ML-r²SCAN gives Be₃O₇Zr₂ [P4̄2₁m] (remark: without LO-TO splitting) an ω_max(Γ) of 940 1/cm. ML-r2SCAN+rVV10 with HSE06 band edges predicts that Bi₂S₃(100) deposited on ZrOS(100), lattice match 3 has a barrier height for holes going from Bi₂S₃ to ZrOS of 0.05 eV. ML-r²SCAN gives the (112̄0) Mo₇S₂₄W surface [R3c] (from the bulk band edges) an ionization energy of 5.79 eV. ML-HSE06 predicts that the (111) Be₂O₈Sn₃ surface [P4₃32] (from the bulk band edges) has an ionization energy of 8.51 eV. ML-r2SCAN+rVV10 predicts that BiLaSe₄Tl₂ [P3] has an estimated energy gap of 0.93 eV. ML-HSE06 + spin-orbit coupling gives the InₓGa₁₋ₓP (x = 0.4375)/InₓGa₁₋ₓAs (x = 0.0625) heterojunction, pseudomorphic on In₀.₃₇₅Al₀.₆₂₅As(001) (remark: this method failed a lab check) a barrier height for holes going from In₀.₄₃₇₅Ga₀.₅₆₂₅P to In₀.₀₆₂₅Ga₀.₉₃₇₅As of -0.40 eV. ML-r²SCAN predicts that Mn₈RuTe₈ [Cmm2] has a B_0 of 24.6 GPa. ML-r²SCAN predicts that I₂O₈Ra₃ [R3̄m] has an optical permittivity ε_opt of 3.42. ML-r²SCAN predicts that the (021) Al₃Ba₄Bi₆Mn₃Sc₆ surface [Cmm2] has a surface energy per unit area of 0.76 J/m². ML-r2SCAN+rVV10 gives B₄In₂S₉ [P4̄n2] a B_0 of 55 GPa. ML-HSE06 predicts that Si on N's site in BeSiN2 [I-42d] (remark: further charges may be stable) has a (+1/0) donor level above the valence band of 2.78 eV. ML-r²SCAN gives the (100) surface of Ce2Cr2Ge2Sn [C2/m] an electron work function of 3.39 eV. ML-r²SCAN predicts that BaAl on amorphous SiO2 (remark: a learned potential made the glass; this method failed a lab check) has an effective workfunction Φ_eff of 2.79 eV. ML-r²SCAN gives Ti in dilute solid solution in Nb a solution energy relative to the elemental solute of 0.20 eV. ML-HSE06 + spin-orbit coupling gives the AlAs₀.₅P₀.₃₇₅Sb₀.₁₂₅/AlAs heterojunction, pseudomorphic on GaAs(001) (remark: this method failed a lab check) a barrier height for electrons going from AlAs₀.₅P₀.₃₇₅Sb₀.₁₂₅ to AlAs of 0.15 eV. ML-HSE06 predicts that Ag₃La₈Sb₆Te₁₄ [R3̄m] has an estimated energy gap of 0.00 eV.